Machine-learning estimates, not calculations

formula, space group, system, theory, result
4H-SiC, P6_3mc, Ti-C pair (Ti_Si–C_i), ML-estimated HSE06, "complex binding energy (Ti_Si^{×} + C_i′ → (Ti_Si-C_i)′, positive = bound) 1.48 eV"
HfO2, Pca2_1, Sr-W pair (SrHf–WHf), ML-HSE06, "complex binding energy (neutral defects, positive = bound) 5.13 eV"